Machine-learning estimates, not calculations

ML-predicted r2SCAN+rVV10 run on Fm-3m PrH2(111) on Im-3m Nb(110) finished: work of interfacial separation = 2.3 J/m²